silicon boron titanium oxide glass (Si0.51B0.29Ti0.2O1.855) by ML-r2SCAN+rVV10 (remark: a learned potential made the glass) => formation energy per atom (E_form) -2.9 eV/atom
amorphous Ge4Te61Se35 by ML-r2SCAN+rVV10 (remark: a learned potential made the glass) => formation energy per atom (E_form) 0.1 eV/atom
amorphous Sn72Zr24Zn4 oxide by ML-r2SCAN+rVV10 (remark: a learned potential made the glass) => formation energy per atom (E_form) -2.2 eV/atom
amorphous As24Ge17Ga4Te55 by ML-r2SCAN+rVV10 (remark: a learned potential made the glass) => formation energy per atom (E_form) 0.1 eV/atom
Sb-Ge-S-Se glass (34 at.% Ge, 15 at.% S and 8 at.% Se, balance Sb) by ML-r2SCAN+rVV10 (remark: a learned potential made the glass) => formation energy per atom (E_form) 0.0 eV/atom
Si22Zn21.1O40.4N16.5 glass by ML-r2SCAN+rVV10 (remark: a learned potential made the glass) => formation energy per atom (E_form) -1.9 eV/atom
amorphous Mo87B8P5 by ML-r²SCAN (remark: a learned potential made the glass) => formation energy per atom (E_form) 0.2 eV/atom
Ta-B-O glass (cation ratio Ta:B = 90:10) by ML-r2SCAN+rVV10 (remark: a learned potential made the glass) => formation energy per atom (E_form) -3.0 eV/atom